Estimates, from a fitted model

For each compound: ML-estimated melting point [K]; ML-estimated volume per atom [Å³]; ML-estimated polycrystalline bulk modulus [GPa]
Fe0.891Al0.099O: 1622 10.21 167
Ce2TbCs9Cl18: 1024 38.7 16.1
iridium(III) iodide: 829 32.2 22.8
LaRb2Br5: 914 35.8 16.3
NdK2F5: 1224 17.19 40.6
VGa2: 1289 15.25 110
Hg0.99Gd0.01F2.0122 (space group Fm-3m): 848 14.17 94
Li6Ge2O7: 1512 10.22 72
Nd3O4: 2476 15.72 136
CaCo2In9: 887 22.4 64
SrBrCl: 1027 28.6 34.9
FeAs3OF16: 419 14.12 15.5
TbRb3Cl6: 1073 34.9 16.1
NdRb3Sb2Br12: 745 36.2 13.0
NbSb3 (space group P4/mmm): 1412 23.6 89
arsenic trifluoride: 299 16.48 9.1
LiInH4: 342 13.37 9.7
YbFe2: 1359 16.15 97
LaAg2: 1154 24.0 60
gold triiodide: 504 37.5 13.0
Ni0.26Zn0.74O: 1860 9.96 170
Al3Rb6Cs5H20: 723 21.0 14.3
SmLaRb3I3Br6: 923 39.5 14.2
ReNaS4: 823 22.8 21.2